Surrogate-model predictions

| crystal | functional | remark | work of separation [J/m²] |
|---|---|---|---|
| cubic PdCu3(110)/rhombohedral RbTbSe2(10-14) | surrogate r2SCAN+rVV10 | this method failed a lab check: work of separation | 1.17 |
| orthorhombic Mo2C(101)/tetragonal MnO2(110) | surrogate r2SCAN+rVV10 | this method failed a lab check: work of separation | 2.65 |
| hexagonal WC(10-10)/body-centered tetragonal In(110) | surrogate r2SCAN+rVV10 | - | 2.14 |
| P213 PdGa(100) on P21/c Pt5Se4(001) | surrogate r2SCAN+rVV10 | - | 1.49 |